Compound; Space group; Method; Predicted E_gap [eV]
AuInMoS4; #12; ML-HSE06 hybrid DFT; 0.87